Surrogate-model predictions

Compound, Method, Remark, Work of separation [J/m²]
β-K2SO4(100) covered by rhombohedral BaTiO3(11-20), estimated r2SCAN+rVV10, -, 0.5
hexagonal LiO(0001) covered by ε-GaSe(0001), estimated r2SCAN+rVV10, -, 0.3
C2/m Ni3Sn4(001) on Im-3m Fe(111), estimated r2SCAN+rVV10, -, 3
Pd(001)/Pb-terminated PbTiO3(100) (tetragonal perovskite structure) interface, estimated r2SCAN+rVV10, this method failed a lab check: a work of adhesion's change between two substrates, 1.2
tetragonal Cu2CdSiTe4(001) covered by hexagonal AuSn(10-10), estimated r2SCAN+rVV10, this method failed a lab check: work of separation, 0.7
hexagonal Y5Ge3(0001) covered by orthorhombic PtSi(101), estimated r2SCAN+rVV10, -, 3.1
tetragonal PbClF(001) covered by cubic HfN(100), estimated r2SCAN+rVV10, this method failed a lab check: work of separation, 1.1
orthorhombic Pb3O4(110) covered by scheelite CaWO4(101), estimated r2SCAN+rVV10, -, 0.8
I-42m Cu2CdGeTe4(001) on Fm-3m CoO(100), estimated r2SCAN+rVV10, -, 0.9
tetragonal Zr5Te4(100) covered by hexagonal Sr(0001), estimated r2SCAN+rVV10, -, 0.7
trigonal Hf2N2S(0001) covered by hexagonal Re(10-10), estimated r2SCAN+rVV10, this method failed a lab check: work of separation, 2.9
trirutile Bi2MgO6(110) covered by tetragonal TaTe4(100), estimated r2SCAN+rVV10, this method failed a lab check: work of separation, 1
rhombohedral CdCN2(01-12) covered by monoclinic ZnSiO3(100), estimated r2SCAN+rVV10, -, 1.1
hexagonal Li3P(0001) covered by tetragonal BaWO4(101), estimated r2SCAN+rVV10, -, 0.7
cubic AlAs(110) covered by orthorhombic PdSe2(001), estimated r2SCAN+rVV10, -, 0.4
cubic RuSi(100) covered by tetragonal ThOTe(001), estimated r2SCAN+rVV10, -, 0.9